compound; functional; remark; result
KTa₀.₂₅Nb₀.₇₅O₃/LaAl₀.₂₅Sc₀.₇₅O₃ heterostructure, strained to Sr₀.₅Pb₀.₅HfO₃ (001); an ML model of a dielectric-dependent hybrid + SOC; this method failed a lab check; valence-band offset (KTa₀.₂₅Nb₀.₇₅O₃ minus LaAl₀.₂₅Sc₀.₇₅O₃) 0.27 eV
β-Al₁.₅Ga₀.₅O₃/β-Al₀.₂₅In₀.₂₅Ga₁.₅O₃ heterostructure, strained to β-Al₁.₂₅Ga₀.₇₅O₃ (010); an ML model of a dielectric-dependent hybrid + SOC; this method failed a lab check; valence-band offset (β-Al₁.₅Ga₀.₅O₃ minus β-Al₀.₂₅In₀.₂₅Ga₁.₅O₃) -0.21 eV
β-AlGaO₃/β-Al₀.₂₅In₀.₂₅Ga₁.₅O₃ heterostructure, strained to β-Ga₂O₃ (001); an ML model of a dielectric-dependent hybrid + SOC; this method failed a lab check; valence-band offset (β-AlGaO₃ minus β-Al₀.₂₅In₀.₂₅Ga₁.₅O₃) -0.12 eV
NaTaO₃/K₀.₅Ag₀.₅NbO₃ heterostructure, strained to SrZr₀.₇₅Sn₀.₂₅O₃ (001); an ML model of a dielectric-dependent hybrid + SOC; this method failed a lab check; valence-band offset (NaTaO₃ minus K₀.₅Ag₀.₅NbO₃) -0.35 eV